Ca3MnSb2S9 (C2/m) was studied in ML-r2SCAN+U, where its K equals 49 GPa. Within ML-r2SCAN+rVV10, Ge2H7BaO8P (P21/c) is found to have a K of 41 GPa.